Approximate values from a learned model for materials that may not exist.

TaZnCu2 in No. 166; ML-r2SCAN; incompressibility: 167 GPa
interface between Cu3Au(111) and SiO2(0001) (quartz type); ML-r2SCAN+rVV10 (remark: this method failed a lab check); work of separation W_sep: 0.32 J/m²
AlSmC3N6 in No. 53, samarium on the nitrogen site; ML-r2SCAN with HSE06 band edges (remark: further charges may be stable; 4f levels left out); (-/0) acceptor level above the valence band: 3.68 eV
RuV5Si2 in No. 115; ML-r2SCAN; modulus of rigidity: 136 GPa
AgCuAl2S4 in I-4, (110) surface; ML-r2SCAN; surface energy per unit area: 0.64 J/m²
YNi3 in contact with InGaAs2(110); ML-r2SCAN; specific interfacial energy: -0.27 J/m²
Ta2Co on AlN(0001); ML-r2SCAN; specific interfacial energy: 2.66 J/m²
AuCs2P in No. 63; ML-r2SCAN+rVV10; electron band mass: 0.37 mₑ